Crystal, Symmetry, Functional, Shear modulus G [GPa]
CaCe3La2O12Sr2, "Amm2, No. 38", ML-DFT-r2SCAN, 53
Mg3V2ZnRh9, P4/nmm, ML-r2SCAN+rVV10, 89
Y6AlSe3S2, C2/m, ML-DFT-r2SCAN, 47.4
Al9Sr5, "R-3m, No. 166", ML-DFT (LDA), 35.4
Ni8Ag3In3Mg10, R3m, ML-DFT-r2SCAN, 38.5
LaZn2N2, P-3m1, ML-DFT-r2SCAN, 71
Ga5Ni6Pt4S5Se10, "Pmm2, No. 25", ML-DFT-r2SCAN, 35.7
C7MoSc5Tc, "Amm2, No. 38", ML-DFT-r2SCAN, 114
CaIn2Ni2, "C2/m, No. 12", ML-DFT-r2SCAN, 28.6
Li2MgSe4Si, "I-4, No. 82", ML-DFT-r2SCAN, 15.8
BaMoN4Sr4, "P4/nbm, No. 125", ML-DFT-r2SCAN, 17.3
CuNi7Ag7Te8Au, P-1, ML-DFT-r2SCAN, 23.3
Ga4Rh3, "R-3m, No. 166", ML-DFT-r2SCAN, 53
AsIn3Se3, "Pmn2_1, No. 31", ML-r2SCAN+rVV10, 15.7
Cr3Cu7, "C2/m, No. 12", ML-DFT-r2SCAN, 62
GaGePt2Se8, "P2/m, No. 10", ML-r2SCAN+D4, 25.6